| Crystal | Symmetry | Method | Spin-orbit-induced spin splitting in the valence band [meV] |
|---|---|---|---|
| C14H12CdN6O2Zn2 | P21/c | ML-r2SCAN + spin-orbit coupling | 0.00 |
| Sr2GaGeAs | P21/m | ML-r2SCAN + spin-orbit coupling | 0.00 |
| rubidium lithium thallium oxide (Rb2Li3TlO4) | P21/c | ML-r2SCAN + spin-orbit coupling | 0.00 |
| ZnGaAlTe2Se2 | C2 | ML-r2SCAN + spin-orbit coupling | 0.30 |
| Li4FeH6 | R-3c | ML-r2SCAN + spin-orbit coupling | 0.00 |
| lanthanum rhodium chloride (La6RhCl11) | C2/m | ML-r2SCAN + spin-orbit coupling | 0.00 |
| NaAgGeI4 | Imma | ML-r2SCAN + spin-orbit coupling | 0.00 |
| SrAg2GeS4 | I222 | ML-r2SCAN + spin-orbit coupling | 0.00 |
| SrSi(AsO4)2 | C2/m | ML-r2SCAN + spin-orbit coupling | 0.00 |
| Ca2NBr (calcium nitride bromide) | R-3m | ML-r2SCAN + spin-orbit coupling | 0.00 |
| NaCeIn2Br3Cl3 | R3 | ML-r2SCAN + spin-orbit coupling | 5.99 |
| thallium yttrium bromide (Tl3YBr6) | C2 | ML-r2SCAN + spin-orbit coupling | 9.80 |